Surrogate-model predictions:

crystal	space group	system	functional	remark	result
orthorhombic Th₃NiSi₅	Imma, #74	neutral Ni vacancy defect, Ni-rich regime	ML-r2SCAN meta-GGA	-	defect formation energy 1.76 eV
orthorhombic Ag₂MoO₄	Fddd, #70	-	ML-GW (G0W0@r2SCAN)	-	estimated band gap E_g 3.10 eV
monolayer BiOCl on a PdTe₂ electrode	-	-	ML-r2SCAN+rVV10 with HSE06 band edges	this method failed a lab check	electron Schottky barrier 0.11 eV
orthorhombic MnRhSi	Pnma, #62	(012) surface	ML-r2SCAN meta-GGA	-	E_surf 1.87 J m⁻²
Ce(001) on Ta2C(0001) (anti-CdI2 structure)	-	-	ML-r2SCAN+rVV10	this method failed a lab check	work of separation 3.42 J m⁻²
Rb2PdBrClF4	C2	-	ML-r2SCAN meta-GGA	-	ΔH_f -1.96 eV per atom
rhombohedral NaLiSbAsO₆	R3, #146	-	ML-r2SCAN and r2SCAN+rVV10	-	static dielectric constant ε_0 8.7
SiGe (Ge content 50%)/InGaAs (In content 50%) heterojunction, (001) orientation, at the in-plane lattice constant of GaSb	-	-	ML-HSE06 with spin–orbit coupling	this method failed a lab check	VBM of Si₀.₅Ge₀.₅ relative to In₀.₅Ga₀.₅As 0.35 eV